Output of a DFT surrogate for real and hypothetical materials

Calculations on the (0 1 1) facet of W$_{2}$SrO$_{7}$ (space group P2$_{1}$/c, #14) (from the bulk band edges) with ML-HSE06 yield an ionization energy of 8.64 eV.